# Predictions of a model fitted to DFT for possibly hypothetical materials

ML-r2SCAN+rVV10 with HSE06 band edges predicts that the Al$_{3}$Sc(111)/Ta$_{3}$N$_{5}$(110) interface has a barrier height Φ$_{Bn}$ of 0.2 eV. ML-r2SCAN+rVV10 predicts that the (21-30) surface of Sc4InN3 [P63/mmc] has a work function Φ of 3.0 eV. ML-r2SCAN+rVV10 with HSE06 band edges gives ML ZrNCl contacted by Ag(100) (remark: this method failed a lab check) a barrier height Φ$_{Bn}$ of 0.1 eV. ML-r2SCAN+rVV10 predicts that ML MoSi$_{2}$N$_{4}$ contacted by TaC(100) has an unrelaxed work of separation W$_{sep}$ of 0.5 J/m^2. ML-r2SCAN with HSE06 band edges predicts that a VPt$_{3}$/AlN(000$\bar{1}$) Schottky contact (remark: this method failed a lab check) has a barrier height Φ$_{Bn}$ of 2.9 eV. ML-DFT-r2SCAN predicts that MnNb$_{2}$Ni$_{2}$Ti [Cmcm, #63] has a ΔH$_{f}$ of -0.2 eV/atom. ML-DFT-r2SCAN predicts that a largely disordered CrBe electrode on a-HfO$_{2}$, interfacial oxygen 7 nm⁻² (remark: a learned potential made the glass; this method failed a lab check) has an EWF of 4.2 eV. ML-DFT-r2SCAN gives a Nb$_{4}$N$_{5}$/InAs(110) Schottky contact an energy per unit interface area of 1.6 J/m^2. ML-DD-r2SCANH with spin-orbit coupling gives BGa$_{7}$Na$_{8}$O$_{16}$ [C2/m, #12] a predicted bandgap of 6.4 eV. ML-DFT-r2SCAN gives As$_{2}$HfK$_{2}$O$_{6}$ [P$\bar{3}$m1, #164] a m$_{h}$ of 1.7 m_e. ML-r2SCAN+rVV10 with HSE06 band edges gives ML MoSSe (S side down) contacted by Ti$_{3}$C$_{2}$Cl$_{2}$ (remark: this method failed a lab check) a barrier height Φ$_{Bn}$ of 0.3 eV. ML-DFT-r2SCAN predicts that a CaLi$_{2}$S$_{4}$Sn(121) slab [I$\bar{4}$, #82] has an E$_{surf}$ of 0.5 J/m^2. ML-DFT-r2SCAN predicts that K2Sr3Si3O10 [C2/c] has a G of 41 GPa. ML-r2SCAN+rVV10 with HSE06 band edges gives Bi(01$\bar{1}$2) on MgAl$_{2}$C$_{2}$(10$\bar{1}$1) (remark: this method failed a lab check) a barrier height Φ$_{Bn}$ of 2.0 eV. ML-DFT-r2SCAN gives a-SiO$_{2}$/a-HfO$_{2}$ (oxide layer: 75% Ce + 25% W) (remark: a learned potential made the glass; this method failed a lab check; the HfO2 is largely crystalline) a ΔV$_{th}$ of -0.49 V. an ML model of a dielectric-dependent hybrid + SOC predicts that the β-(In$_{x}$Ga$_{1-x}$)$_{2}$O$_{3}$ (x = 0.125)/β-Al$_{1.25}$In$_{0.5}$Ga$_{0.25}$O$_{3}$ heterojunction grown on β-Al$_{0.25}$Ga$_{1.75}$O$_{3}$($\bar{2}$01) (remark: this method failed a lab check) has a valence band step from β-Al$_{1.25}$In$_{0.5}$Ga$_{0.25}$O$_{3}$ to β-In$_{0.25}$Ga$_{1.75}$O$_{3}$ of 0.0 eV. ML-DFT-r2SCAN gives a-SiYO$_{x}$ (Si:Y = 79:21) (remark: a learned potential made the glass) an energy of formation of -3.1 eV/atom. ML-r2SCAN+rVV10 predicts that the Cu$_{2}$GeTe$_{3}$(121)/TiN(100) interface (remark: this method failed a lab check) has a work of separation of 0.9 J/m^2. ML-DFT-r2SCAN gives a single Ir ↔ Zr site swap in IrPZr [Pnma, #62] (charge: 0) an energy cost of swapping two nearby atoms of 4.3 eV. ML-DFT-r2SCAN predicts that the (110) surface of Ba2VP4 [I-42d] (from the bulk band edges) has a valence band maximum below the vacuum level of 3.4 eV. ML-DFT-r2SCAN predicts that BFe$_{2}$Mn$_{2}$Sb$_{2}$ [I4/m, #87] has a plasma frequency of 2.6 eV. ML-DFT-r2SCAN gives PSi$_{3}$U$_{5}$ [P6$_{3}$/mcm, #193] a predicted bandgap of 0.0 eV. ML-DFT-r2SCAN predicts that AlBeLaO$_{4}$ [I4mm, #107] has a static ε$_{r}$ of 21. ML-DFT-r2SCAN predicts that a GeK$_{4}$Se$_{4}$(110) slab [P$\bar{4}$3n, #218] has an E$_{surf}$ of 0.3 J/m^2.